Learned estimates of DFT results (not simulated directly)

- NaLiAl₃SbTe₄ [Imm2, orthorhombic]: ML-r2SCAN+rVV10 shear modulus μ 16.1 GPa